Estimates for ideal, clean interfaces

Task: estimate the ML-predicted r2SCAN+rVV10 result for a Sb(0001) (R-3m)/K<sub>3</sub>P(10-10) (P6<sub>3</sub>/mmc) stack (remark: this method failed a lab check: work of separation).
Answer: work per unit area to separate the interface into two free surfaces 0.36 J m⁻²

Task: estimate the ML-predicted r2SCAN+rVV10 result for a MoO<sub>2</sub>(001) (P4<sub>2</sub>/mnm)/Zr<sub>3</sub>Te(100) (I-4) stack.
Answer: work per unit area to separate the interface into two free surfaces 2.93 J m⁻²

Task: estimate the ML-predicted r2SCAN+rVV10 result for a ZrTe<sub>3</sub>(001) (P2<sub>1</sub>/m)/RbAu(110) (Pm-3m) stack (remark: this method failed a lab check: work of separation).
Answer: work per unit area to separate the interface into two free surfaces 0.57 J m⁻²

Q: What does ML-predicted r2SCAN+rVV10 give for a Ta<sub>2</sub>Ni(211) (I4/mcm)/TbTe(100) (Fm-3m) stack?
A: The work per unit area to separate the interface into two free surfaces is 2.21 J m⁻².

Q: What does ML-predicted r2SCAN+rVV10 give for a Ba<sub>2</sub>Nb<sub>5</sub>O<sub>9</sub>(001) (P4/mmm)/MnPd(101) (P4/mmm) stack?
A: The work per unit area to separate the interface into two free surfaces is 1.6 J m⁻².

Task: estimate the ML-predicted r2SCAN+rVV10 result for a Ni<sub>3</sub>Se<sub>2</sub>(10-11) (R32)/LaPb<sub>3</sub>(110) (Pm-3m) stack.
Answer: work per unit area to separate the interface into two free surfaces 1.3 J m⁻²

Task: estimate the ML-predicted r2SCAN+rVV10 result for a NdPt<sub>2</sub>(110) (Fd-3m)/ZrB<sub>2</sub>(10-11) (P6/mmm) stack.
Answer: work per unit area to separate the interface into two free surfaces 3.33 J m⁻²

Q: What does ML-predicted r2SCAN+rVV10 give for a Ni<sub>3</sub>Si(110) (Pm-3m)/NbP(001) (I4<sub>1</sub>md) stack?
A: The work per unit area to separate the interface into two free surfaces is 5.23 J m⁻².

Task: estimate the ML-predicted r2SCAN+rVV10 result for a LaRh(010) (Cmcm)/Cu<sub>2</sub>SnTe<sub>3</sub>(010) (Imm2) stack.
Answer: work per unit area to separate the interface into two free surfaces 1.65 J m⁻²

Q: What does ML-predicted r2SCAN+rVV10 give for a Zr<sub>3</sub>Te(110) (I-4)/CaZrO<sub>3</sub>(001) (Pnma) stack (remark: this method failed a lab check: work of separation)?
A: The work per unit area to separate the interface into two free surfaces is 2.09 J m⁻².

Task: estimate the ML-predicted r2SCAN+rVV10 result for a Ta<sub>5</sub>N<sub>6</sub>(0001) (P6<sub>3</sub>/mcm)/Ru(10-11) (P6<sub>3</sub>/mmc) stack.
Answer: work per unit area to separate the interface into two free surfaces 3.34 J m⁻²

Task: estimate the ML-predicted r2SCAN+rVV10 result for a Bi(0001) (R-3m)/La<sub>2</sub>GeI<sub>2</sub>(0001) (R-3m) stack (remark: this method failed a lab check: work of separation).
Answer: work per unit area to separate the interface into two free surfaces 0.29 J m⁻²

Task: estimate the ML-predicted r2SCAN+rVV10 result for a MoO<sub>2</sub>(101) (P4<sub>2</sub>/mnm)/LiPd(0001) (P-6m2) stack.
Answer: work per unit area to separate the interface into two free surfaces 2.75 J m⁻²

Task: estimate the ML-predicted r2SCAN+rVV10 result for a LuRh<sub>2</sub>(100) (Fd-3m)/HoS(100) (Fm-3m) stack.
Answer: work per unit area to separate the interface into two free surfaces 2.33 J m⁻²

Task: estimate the ML-predicted r2SCAN+rVV10 result for a PdSi(111) (Pnma)/Nb(100) (Im-3m) stack.
Answer: work per unit area to separate the interface into two free surfaces 4.5 J m⁻²

Q: What does ML-predicted r2SCAN+rVV10 give for I4/mmm TiAl3(001) on P63mc GaN(11-20) (remark: this method failed a lab check: work of separation)?
A: The work per unit area to separate the interface into two free surfaces is 3.05 J m⁻².

Task: estimate the ML-predicted r2SCAN+rVV10 result for a Pt(100) (Fm-3m)/Zr<sub>9</sub>S<sub>2</sub>(001) (I4<sub>1</sub>/amd) stack.
Answer: work per unit area to separate the interface into two free surfaces 6.17 J m⁻²

Q: What does ML-predicted r2SCAN+rVV10 give for a TiSi(110) (Pnma)/KH(100) (Fm-3m) stack (remark: this method failed a lab check: work of separation)?
A: The work per unit area to separate the interface into two free surfaces is 0.95 J m⁻².

Q: What does ML-predicted r2SCAN+rVV10 give for a Pd<sub>5</sub>B<sub>2</sub>(201) (C2/c)/Sr<sub>4</sub>As<sub>2</sub>O(101) (I4/mmm) stack (remark: this method failed a lab check: work of separation)?
A: The work per unit area to separate the interface into two free surfaces is 2.07 J m⁻².

Q: What does ML-predicted r2SCAN+rVV10 give for a K<sub>2</sub>HgO<sub>2</sub>(001) (I4/mmm)/GaN(10-10) (P6<sub>3</sub>mc) stack?
A: The work per unit area to separate the interface into two free surfaces is 0.44 J m⁻².

Q: What does ML-predicted r2SCAN+rVV10 give for a KLaS<sub>2</sub>(10-14) (R-3m)/CuGaS<sub>2</sub>(101) (I-42d) stack?
A: The work per unit area to separate the interface into two free surfaces is 0.62 J m⁻².

Task: estimate the ML-predicted r2SCAN+rVV10 result for Pm-3m Ti3AlN(110) on C2/m Gd3BiO3(100) (remark: this method failed a lab check: work of separation).
Answer: work per unit area to separate the interface into two free surfaces 2.86 J m⁻²

Task: estimate the ML-predicted r2SCAN+rVV10 result for AgMg(110) on Ga2O3(100) (β-gallia structure) (remark: this method failed a lab check: a work of adhesion's change between two substrates).
Answer: reversible work per unit area to separate the interface into two free surfaces 0.79 J m⁻²

Task: estimate the ML-predicted r2SCAN+rVV10 result for an Ir(100) (Fm-3m)/LaOF(001) (P4/nmm) stack (remark: this method failed a lab check: work of separation).
Answer: work per unit area to separate the interface into two free surfaces 1.05 J m⁻²